Surrogate-model predictions

ZrTe2(0001)/BaCO3(100) interface
functional: ML-predicted r2SCAN+rVV10
remark: this method failed a lab check: work of separation
work of interfacial separation: 0.26 J m-2

FeAl6(001)/SrSe(100) interface
functional: ML-predicted r2SCAN+rVV10
remark: this method failed a lab check: work of separation
work of interfacial separation: 0.73 J m-2

LaSb(100)/SrS(100) interface
functional: ML-predicted r2SCAN+rVV10
remark: this method failed a lab check: work of separation
work of interfacial separation: 0.39 J m-2

CoAl(110)/Cr(100) interface
functional: ML-predicted r2SCAN+rVV10
work of interfacial separation: 3.58 J m-2

WC(10-10)/Li3As(10-11) interface
functional: ML-predicted r2SCAN+rVV10
remark: this method failed a lab check: work of separation
work of interfacial separation: 1.45 J m-2

cubic ZrO2(111)/CrGeTe3(0001) interface
functional: ML-predicted r2SCAN+rVV10
work of interfacial separation: 0.29 J m-2

Pm-3m LaPd3(110) on F-43m TiPtGe(110)
functional: ML-predicted r2SCAN+rVV10
remark: this method failed a lab check: work of separation
work of interfacial separation: 3.39 J m-2

ZrSi2(010)/MgWO4(110) interface
functional: ML-predicted r2SCAN+rVV10
remark: this method failed a lab check: work of separation
work of interfacial separation: 1.76 J m-2

RbNdS2(10-14)/InPS4(100) interface
functional: ML-predicted r2SCAN+rVV10
work of interfacial separation: 0.36 J m-2

Pm-3m LaZn(100) on Immm LiC(011)
functional: ML-predicted r2SCAN+rVV10
remark: this method failed a lab check: work of separation
work of interfacial separation: 1.12 J m-2

PbSe(100)/IrF3(10-11) interface
functional: ML-predicted r2SCAN+rVV10
work of interfacial separation: 1.64 J m-2

Ag(111)/Mg4Ta2O9(0001) interface
functional: ML-predicted r2SCAN+rVV10
remark: this method failed a lab check: work of separation
work of interfacial separation: 0.8 J m-2

Fd-3m YIr2(111) on Pnma Ca2Ge(001)
functional: ML-predicted r2SCAN+rVV10
remark: this method failed a lab check: work of separation
work of interfacial separation: 2.29 J m-2

Ni3Si(110)/AlPO4(10-10) interface
functional: ML-predicted r2SCAN+rVV10
remark: this method failed a lab check: work of separation
work of interfacial separation: 0.93 J m-2

Pnma LaRhO3(100) on Fm-3m CaF2(110)
functional: ML-predicted r2SCAN+rVV10
work of interfacial separation: 1.23 J m-2

RuAl(110)/MgF2(100)
functional: ML-predicted r2SCAN+rVV10
remark: this method failed a lab check: a work of adhesion's change between two substrates
work of separation (WoS): 0.39 J m-2

IrGe(011)/YIr2(110) interface
functional: ML-predicted r2SCAN+rVV10
work of interfacial separation: 3.66 J m-2

LiGa(111)/FeRh(111) interface
functional: ML-predicted r2SCAN+rVV10
work of interfacial separation: 2.62 J m-2

Be(0001)/NiO(100) interface
functional: ML-predicted r2SCAN+rVV10
remark: this method failed a lab check: work of separation
work of interfacial separation: 1.3 J m-2

SrRuO3(010)/Zr3Ge(100) interface
functional: ML-predicted r2SCAN+rVV10
work of interfacial separation: 5.23 J m-2

Li(110)/Ta-terminated Ta2N(10−11)
functional: ML-predicted r2SCAN+rVV10
remark: this method has passed no lab check, and failed one on pairs that react
work of separation (WoS): 2.55 J m-2

V3Si(110)/Mo(110) interface
functional: ML-predicted r2SCAN+rVV10
work of interfacial separation: 5.21 J m-2

CdCl2(0001)/GeF2(101) interface
functional: ML-predicted r2SCAN+rVV10
work of interfacial separation: 0.15 J m-2

LiF(100)/PbBrF(001) interface
functional: ML-predicted r2SCAN+rVV10
work of interfacial separation: 0.21 J m-2